Machine-learning estimates, not calculations

Pnma CaZrO3(100) on Fd-3m Ge(110) | ML-predicted r2SCAN+rVV10 | separation work 1.4 J/m²
film of Pt(111) (Fm-3m) on Rh₂P(111) (Fm-3m) | ML-predicted r2SCAN+rVV10 | separation work 3.2 J/m²
film of TaB₂(10-12) (P6/mmm) on Ru(10-10) (P6₃/mmc) | ML-predicted r2SCAN+rVV10 | separation work 4.7 J/m²
Ir(111) on VSi-ended V3Si(001) (A15 structure) | ML-predicted r2SCAN+rVV10 (remark: this method has passed no lab check, and failed one on pairs that react) | ideal work of separation (W_sep) 5.8 J/m²
Fm-3m LaSe(100) on Fm-3m Au(111) | ML-predicted r2SCAN+rVV10 | separation work 2 J/m²
film of HfO₂(110) (Fm-3m) on CuBSe₂(101) (I-42d) | ML-predicted r2SCAN+rVV10 | separation work 1 J/m²
film of BaCu₂O₂(100) (I4₁/amd) on ZrSe₂(0001) (P-3m1) | ML-predicted r2SCAN+rVV10 | separation work 0.7 J/m²
Pt3Sn(111) on BiOCl(001) (matlockite structure) | ML-predicted r2SCAN+rVV10 (remark: this method failed a lab check: a work of adhesion's change between two substrates) | ideal work of separation (W_sep) 0.4 J/m²